Machine-learning estimates, not calculations

Within ML-estimated r2SCAN+rVV10, Cmcm Ca3VN3(100) on Pbcn CaNb2O6(010) is found to have an interfacial work of separation of 1.4 J m⁻². a film of hexagonal VB2(10-12) on α-MoB(001) was studied in ML-estimated r2SCAN+rVV10, where its interfacial work of separation equals 5 J m⁻². a film of fcc Pt(110) on AlB2-type ThNi2(0001) was studied in ML-estimated r2SCAN+rVV10, where its interfacial work of separation equals 5 J m⁻². Within ML-estimated r2SCAN+rVV10, a film of cubic AuZn(110) on hexagonal Cr2AlC(10-10) is found to have an interfacial work of separation of 1.9 J m⁻². a film of cubic LuRh2(100) on orthorhombic Rh2O3(100) was studied in ML-estimated r2SCAN+rVV10 (remark: this method failed a lab check: work of separation), where its interfacial work of separation equals 3.8 J m⁻². the CoAl(110)/orthorhombic perovskite-structured NaTaO3(001) interface was studied in ML-estimated r2SCAN+rVV10 (remark: this method failed a lab check: a work of adhesion's change between two substrates), where its interfacial work of separation equals 1 J m⁻². Within ML-estimated r2SCAN+rVV10, P63/mmc Ti(0001) on Pmmn TaNi3(001) is found to have an interfacial work of separation of 5.2 J m⁻². Within ML-estimated r2SCAN+rVV10, a film of bcc K(100) on cubic C(100) (remark: this method failed a lab check: work of separation) is found to have an interfacial work of separation of 2.5 J m⁻². a film of tetragonal ZrSiSe(001) on columbite MgNb2O6(110) was studied in ML-estimated r2SCAN+rVV10 (remark: this method failed a lab check: work of separation), where its interfacial work of separation equals 0.4 J m⁻². a film of cubic ZrRh3(100) on tetragonal AgAlSe2(101) was studied in ML-estimated r2SCAN+rVV10 (remark: this method failed a lab check: work of separation), where its interfacial work of separation equals 2.3 J m⁻². Within ML-estimated r2SCAN+rVV10, a film of cubic TiC(100) on tetragonal FeNi(001) is found to have an interfacial work of separation of 3.6 J m⁻². Within ML-estimated r2SCAN+rVV10, a film of tetragonal BaO2(110) on cubic Si(111) is found to have an interfacial work of separation of 0.8 J m⁻². Within ML-estimated r2SCAN+rVV10, a film of orthorhombic ZrPtGe(001) on rhombohedral RbLaS2(10-14) (remark: this method failed a lab check: work of separation) is found to have an interfacial work of separation of 1 J m⁻². a film of tetragonal CoSn2(100) on tetragonal CuGaSe2(101) was studied in ML-estimated r2SCAN+rVV10 (remark: this method failed a lab check: work of separation), where its interfacial work of separation equals 0.9 J m⁻². Within ML-estimated r2SCAN+rVV10, a film of rhombohedral Sb(0001) on cubic Ni3Ge(111) is found to have an interfacial work of separation of 1.5 J m⁻². Within ML-estimated r2SCAN+rVV10, a film of rhombohedral LiPb(11-20) on hexagonal AuSn(0001) is found to have an interfacial work of separation of 1.7 J m⁻². a film of vacancy-ordered double perovskite Cs2ZrCl6(100) on rock-salt NaI(100) was studied in ML-estimated r2SCAN+rVV10, where its interfacial work of separation equals 0.1 J m⁻². a film of tetragonal Ir3Si(001) on tetragonal Ca4Sb2O(001) was studied in ML-estimated r2SCAN+rVV10 (remark: this method failed a lab check: work of separation), where its interfacial work of separation equals 2.2 J m⁻². the Pt3Sn(111)/SiO2(100) (rutile type) interface was studied in ML-estimated r2SCAN+rVV10 (remark: this method failed a lab check: a work of adhesion's change between two substrates), where its interfacial work of separation equals 0.4 J m⁻². the Pb(111)/rock salt-structured KBr(110) interface was studied in ML-estimated r2SCAN+rVV10 (remark: this method failed a lab check: a work of adhesion's change between two substrates), where its interfacial work of separation equals 0.3 J m⁻². Pmn21 WTe2(001) on Pnma SnS(100) was studied in ML-estimated r2SCAN+rVV10 (remark: this method failed a lab check: work of separation), where its interfacial work of separation equals 0.3 J m⁻². a film of tetragonal MoO2(100) on tetragonal TiAl3(112) was studied in ML-estimated r2SCAN+rVV10, where its interfacial work of separation equals 2.6 J m⁻². Within ML-estimated r2SCAN+rVV10, a film of bcc W(100) on CaCu5-type YCo5(11-21) is found to have an interfacial work of separation of 4.9 J m⁻². Within ML-estimated r2SCAN+rVV10, Pnma MgB4(001) on I41/a CaZnF4(001) is found to have an interfacial work of separation of 1.2 J m⁻².